Neither calculated nor measured, every value below is a machine-learned model's estimate of what the named method would find. Some random noise has been added.

Going by surrogate r2SCAN, the segregation energy per dopant atom for Bi on a host lattice site in the interfacial region of Pt3Si (cementite type)/SiGe(110) (remark: an idealized interface) should be -1.51 eV.
For reference, the surrogate HSE06 pair dissociation energy (energy needed to split the neutral pair into isolated neutral defects) for the nearest-neighbour configuration of a single Te atom replacing Si and Pt substituting for Si in Si is 2.0 eV.
Applied to substitutional Be on the Ge site at the interface between Ir2Si and Ge(111) (remark: an idealized interface), surrogate r2SCAN gives the dopant segregation energy (positive if the dopant prefers the semiconductor interior to every interface site) as about -1.10 eV.
With the surrogate HSE06 functional, the total vacancy-dopant binding energy for a vacancy whose nearest neighbours include three As and one Al in Si (remark: all defects neutral) works out to 6.12 eV.
With exchange and correlation described by surrogate r2SCAN, the bulk-to-interface segregation energy for an extra H atom between lattice sites at the junction of TiPt3 (relaxed from COD 1539263) and Si(001) (remark: an idealized interface) is about -0.7 eV.
Question: For Nb(110) on BaO-ended cubic perovskite-type BaTiO3(001) with 3.2 atoms of Cr per square nanometre between them (remark: not checked against measurements), what is the interfacial work of separation in surrogate r2SCAN? Answer: 1.1 J/m2.
We consider the Zn monovacancy as a nearest neighbour of a single Hf atom replacing Zn in ZnTe, for which the surrogate HSE06 neutral-state binding energy is 2.5 eV.
The total complex binding energy (summed formation energies of the neutral constituents minus that of the neutral cluster) obtained with surrogate HSE06 for a complex of one vacancy and two P and one As on adjoining lattice sites in germanium is 4.1 eV.
The surrogate HSE06 number for the defect-defect binding energy of a pair of adjacent defects in Hf0.5Zr0.5O2 in hafnia's polar orthorhombic form, with Hf and Zr in alternate (001) planes comprising a vacant Hf site and a single Ba atom replacing Zr (remark: all defects neutral) is about 1.1 eV.
Going by surrogate r2SCAN, the minimum segregation energy (interface minus semiconductor interior, at the most favourable site) for the Mn interstitial located at the Ge(001)/amorphous Al2Si2O7 boundary (remark: an idealized interface; a learned potential made the glass) should be -2.33 eV.
For a system consisting of the Cl_i defect with an interstitial Pd atom as its nearest neighbour in anatase TiO2, the surrogate HSE06 neutral-state binding energy is 3.19 eV.
We report the surrogate HSE06 interstitial binding energy (relative to the existing neutral cluster and a distant neutral interstitial, positive if bound) for a monovacancy with three Ga substituted in its first shell in Si with an extra Ru atom between lattice sites attached as 2.1 eV.
System: Nb(110) on Ta2C(0001) (anti-CdI2 structure) with 7.8 atoms of C per square nanometre where the two meet (remark: this method has passed no lab check, and failed one on pairs that react); functional: surrogate r2SCAN+rVV10; film-substrate work of separation (including relaxation, with the impurity remaining on the surface where it is more stable): about 6.3 J/m².
We report the surrogate r2SCAN bulk-to-interface transfer energy (dopant energy at the best interface site minus that in the semiconductor) for Be on a host lattice site at the interface that Si(001) forms with amorphous Al2Mg2O5 (remark: an idealized interface; a learned potential made the glass) as -1.1 eV.
Next is WSe2 (P63/mmc) with the Hf-on-W substitution sitting right next to interstitial B, where surrogate HSE06 puts the binding energy (energy released when two neutral defects form a neutral pair) at 1.4 eV.
The stepwise interstitial binding energy for the complex formed when a single F interstitial joins a vacancy with two B on neighbouring lattice sites in germanium (remark: all defects neutral), according to surrogate HSE06, is 2.9 eV.
For an interface between Ga and Ge(001) containing one Zn atom in place of a host Ge atom (remark: an idealized interface), the surrogate r2SCAN segregation energy per atom (most stable interface position minus a position inside the semiconductor) is -0.2 eV.
Surrogate HSE06 binding energy (separated minus paired, all defects neutral) for a pair of adjacent defects in anatase TiO2 comprising Bi on the O sublattice and one Br atom in place of a host O atom: 2.6 eV.
